# Neural-network predictions for known or invented materials

Compound	Symmetry	Method	Result
C14H32Br4P2Te2	P-1	ML-r²SCAN+rVV10 shifted to the HSE06 gap	direct absorption edge (α = 10 μm⁻¹) 3.06 eV
orthorhombic Sr-Mg-Ga compound Sr3Mg7Ga4	Immm, #71	ML-DFT (r2SCAN)	interband ε2 at 0.5 eV 68